ML-r2SCAN meta-GGA predicts that Ti2SeS2 (space group No. 11) has an rms band velocity at the Fermi level of 2.11 ×10⁵ m/s. ML-r2SCAN meta-GGA gives BaNb2O6 (space group No. 12) a vibrational contribution to the free energy at 1000 K of -242 meV per atom. ML-r²SCAN+rVV10 gives KRbGa2Cl8 (space group No. 148) a hole DOS effective mass of 15.7 m_e. ML-r2SCAN meta-GGA gives CsH (space group Fm-3m) a vibrational contribution to the free energy at 50 K of 52.9 meV per atom. ML-r2SCAN meta-GGA predicts that KAlSe2 (space group No. 166) has a vibrational contribution to the free energy at 50 K of 29.2 meV per atom. ML-r²SCAN+rVV10 gives Ta3TiAsN (space group No. 194) a ρ of 12.9 g/cm3. ML-r2SCAN meta-GGA predicts that SrLi6SiAs3 (space group No. 187) has a C12 of 25 GPa. ML-r²SCAN+rVV10 gives C24H24CuN6O8P2 (space group No. 2) a ΔE to next VB (same spin) of 0.391 eV.